YBi3Se6 [P2_1/m], (101)-oriented surface; ML-r2SCAN+rVV10; surface formation energy 0.41 J/m2
Zn2GeSe8O28 [P2_1/c]; ML-DFT-r2SCAN; modulus of rigidity 20.1 GPa
SiNi3Hg6As2Se16 [C2/m]; ML-r2SCAN+rVV10; estimated band gap 0.27 eV
Cu3PTe4 [I-42m]; ML-r2SCAN+rVV10; estimated band gap 0.00 eV
MoRh3 on AlN(0001); ML-r2SCAN with HSE06 band edges (remark: this method failed a lab check); n-type barrier height 3.29 eV
Hf2Cr2Cu2P2S15 [I4/m], Cr on S's site; ML-DFT-HSE06 (remark: further charges may be stable); (0/1+) CTL above the VBM 0.91 eV
FrGaTe2 [I4/mcm], temperature: 300; ML-DFT-r2SCAN; average LTC at 300 K excluding isotope scattering, from r2SCAN Boltzmann transport calculations 1.20 W/m-K
PtP2 (platinum diphosphide) [Pa-3], arsenic on the phosphorus site (As_{P}), growth conditions giving the lowest defect formation energy; ML-r2SCAN with HSE06 band edges (remark: further charges may be stable); E_form (EF at midgap) 0.09 eV
RbVHSeSO7 [P2_1/m]; ML-r2SCAN+U; estimated band gap 2.31 eV
GaAs/In0.25Al0.0625Ga0.6875As on a (110) GaAs substrate; ML-HSE06 with spin–orbit coupling (remark: this method failed a lab check); CBO (In0.25Al0.0625Ga0.6875As − GaAs) -0.12 eV
β-zirconium nitride iodide, (0001)-oriented surface, from the bulk band edges; ML-r2SCAN+rVV10; ionization potential (IP) 5.21 eV
LaNi2 [Fd-3m]; ML-DFT-r2SCAN; resistivity ρ at 300 K 30.5 μΩ cm